Surrogate-model predictions

crystal; theory; remark; work of separation [J/m²]
Fd-3m LiGa(111) on F-43m ZnTe(111)A; ML-predicted r²SCAN+rVV10; this method failed a lab check: work of separation; 0.99
rhombohedral Sb(0001) on a bcc Ta(100) substrate; ML-predicted r²SCAN+rVV10; -; 2.63
NaTl-type LiGa(110) on a cubic Mo3Si(110) substrate; ML-predicted r²SCAN+rVV10; -; 3.17
cubic Ca3SnO(100) on a cubic GeTe(100) substrate; ML-predicted r²SCAN+rVV10; -; 0.94
Bi(0001) coating on CaWO4(001); ML-predicted r²SCAN+rVV10; this method failed a lab check: a work of adhesion's change between two substrates; 0.27
P63/mmc Re(0001) on Cmcm TiSi2(001); ML-predicted r²SCAN+rVV10; -; 4.28
hexagonal NbB2(10-11) on a cubic Na2Se(111) substrate; ML-predicted r²SCAN+rVV10; this method failed a lab check: work of separation; 0.66
P63/mmc Ti(0001) on Fd-3m Pd13Te3(111); ML-predicted r²SCAN+rVV10; -; 4.6